Neural-network predictions for real and hypothetical materials (not first-principles results)

Q: What does ML-DFT-r2SCAN give for TiZr4Hf4LuCe4N16 in Cm?
A: The E_form is -1.88 eV atom⁻¹.